Estimated by a model fitted to DFT

Formula	Symmetry	System	Theory	Result
2H-AlN	-	Mn at an interstitial site as a nearest neighbour of Y at a site normally held by Al	surrogate HSE06	binding energy of the complex formed via Y_Al(0) + Mn_i(+3) → Y_Al–Mn_i(+3) 0.32 eV
zinc-blende CdTe	-	Ta at a site normally held by Cd with As substituting for Te as its nearest neighbour	ML-estimated HSE06	binding energy (positive if they attract) (As_Te(-1) + Ta_Cd(+1) → As_Te–Ta_Cd(0)) 0.54 eV
rutile SnO2	P42/mnm	Ba replacing a Sn atom paired with a Br_O substitution	estimated HSE06	binding energy in the neutral charge state 3.18 eV
zinc-blende GaAs	F-43m	As_Ga substitutional defect as a nearest neighbour of a vacancy on the As sublattice	ML-predicted HSE06	binding energy (positive if they attract) (Fermi level at the conduction band's bottom) 1.39 eV
wurtzite GaN	P63mc	nearest-neighbour pair of the Ta_Ga substitutional defect and Y on the Ga sublattice	estimated HSE06	binding energy for E_F pinned at the valence band's top 0.19 eV
monoclinic ZrO2	-	Ga on Zr's site next to In on Zr's site	ML-predicted HSE06	binding energy (positive if they attract) (Ga_Zr(-1) + In_Zr(-1) → Ga_Zr–In_Zr(-2)) -0.02 eV
α-Al2O3	R-3c	P on Al's site next to interstitial F	ML-HSE06	energy released by the reaction P_Al(+2) + F_i(-1) → P_Al–F_i(+1) 1.24 eV
silicon	-	nearest-neighbour pair of an interstitial Na atom and a single Zn atom replacing Si	ML-predicted HSE06	binding energy evaluated at the valence band's top 0.43 eV
rutile (TiO2)	-	Si on Ti's site next to interstitial Fe	ML-predicted HSE06	binding energy (positive if they attract) (Si_Ti(0) + Fe_i(+3) → Si_Ti–Fe_i(+3)) 0.43 eV
HfSiO4	I41/amd	C_O-Y_Si complex	ML-predicted HSE06	pair binding energy (C_O(0) + Y_Si(-1) → C_O–Y_Si(-1)) 0.64 eV
orthorhombic Si2N2O	-	interstitial F atom next to Ba at a site normally held by Si	ML-estimated HSE06	binding energy of the pair in charge state -1 1.85 eV
alpha-quartz SiO2	P3221	nearest-neighbour pair of a single Be interstitial and the Sn-on-Si substitution	ML-predicted HSE06	binding energy (positive if they attract) (Sn_Si(0) + Be_i(+1) → Sn_Si–Be_i(+1)) 2.49 eV
diamond (C)	-	complex of Be substituting for C and substitutional La on the C sublattice	ML-estimated HSE06	energy lowering upon pairing, Be_C(-1) + La_C(+1) → Be_C–La_C(0) 6.14 eV
bixbyite Sc2O3	-	first-neighbour pair formed by a single K interstitial and one Zr atom in place of a host Sc atom	estimated HSE06	defect-pair binding energy for Zr_Sc(-1) + K_i(+1) → Zr_Sc–K_i(0) 0.61 eV
InGaZnO4	P2/m	Ti on Ga's site next to interstitial Mn, an ordered alloy	ML-predicted HSE06	fixed-charge binding energy for Ti_Ga(+1) + Mn_i(+2) → Ti_Ga–Mn_i(+3) -0.71 eV
diamond-cubic Ge	Fd-3m	C_Ge substitution next to a Mg_Ge substitution	surrogate HSE06	neutral-state association energy 0.76 eV